Estimates, from a fitted model

# ML-estimated bulk modulus [GPa]; ML-estimated θ_D [K]; ML-estimated volume per atom [Å³]
LuCs2TePS4 is 20.9 160 31.0
Cs4As2O7 is 26.0 186 22.3
CeO9RbTb2Zr2 is 123 433 14.66
AgS4Au (space group P2/c, No. 13) is 36.6 206 20.8
HgSc2O4 is 159 366 12.91
BiN is 76 239 17.87
TaGdBa2O6 is 148 388 15.35
Fe1.5Mg0.5TiO4 is 153 538 10.75